* trigonal Sc15Fe4Co5Ru6 in #156: ML-r2SCAN absorption cross section per unit volume of a small sphere in water from 700 to 1350 nm 4.69 μm²/μm³
* monoclinic SrGa2Ag2SnS7 in #5: ML-r2SCAN+rVV10 and r2SCAN elastic stiffness constant C66 17.7 GPa